Machine-learning estimates (not calculations).

[ML-DFT (r2SCAN)] tetragonal Pd9ZnTi6 (space group P4mm, #99): shear modulus G = 51 GPa
[ML-r2SCAN+rVV10] amorphous Ge29Sb8Ag63 (remark: a learned potential made the glass): Young's modulus E = 52.0 GPa
[ML-HSE06 + spin-orbit coupling] In0.0625Al0.4375Ga0.5N/AlGaN (68.75% Al) interface on Mg0.0625Zn0.9375O(0001) (remark: this method failed a lab check): VBM of In0.0625Al0.4375Ga0.5N relative to Al0.6875Ga0.3125N = 0.10 eV
[ML-DFT (r2SCAN)] triclinic Ti3Sc4O12(02-1) surface (space group P-1, #2): VBM depth below vacuum = 6.91 eV